CrNi2Ga2 (space group C2/m), Ga migration by the interstitial mechanism, path: the easiest | ML-r2SCAN on a learned potential's paths | activation energy for migration: 0.4 eV
radium vanadium oxide (Ra<sub>2</sub>VO<sub>4</sub>) (space group I4<sub>1</sub>/amd, No. 141), O interstitial migration, ion charge: -2, path: the easiest | ML-r2SCAN+U on a learned potential's paths | activation energy for migration: 0.5 eV
C3H4KN7O (space group P21), O migration by the vacancy mechanism, charge: -2, path: the easiest | ML-r2SCAN on a learned potential's paths | activation energy for migration: 1.1 eV
BaSrCrTaO<sub>6</sub> (space group F-43m, No. 216), O vacancy migration, ion charge: -2, path: the easiest | ML-HSE06 on a learned potential's paths | activation energy for migration: 0.9 eV